According to an ML model of a learned potential, amorphous Al31.5Si4.4Mg4O60.1 has a density of 2.84 g/cm³. At the ML-r2SCAN+rVV10 level, Ag(111) on NbSi2(11−21) (C40 structure) (remark: this method failed a lab check) shows a work of separation of 2.16 J/m². At the ML-r2SCAN+rVV10 level, Pb(SCN)2·2H2O (Pnma) shows a mean electron effective mass of 1.30 m_e. At the ML-r2SCAN+rVV10 level, the (001) surface of Cd2Sn2As3P (C2) (from the bulk band edges) shows an ionization energy of 4.64 eV. At the ML-DFT-r2SCAN level, Ti10Pd3O4 (P4/mmm) (remark: without LO-TO splitting) shows a highest zone-center phonon frequency of 545 cm-1. At the ML-DFT-PBEsol level, Tc2OsC (P-6m2) shows a shear modulus of 239 GPa. At the ML-DFT-r2SCAN level, Bi3O4F (P2/c) shows a static dielectric constant of 28.4. According to ML-DFT-HSE06, LuHfTaO6 (Pc) has a static dielectric constant of 22.7.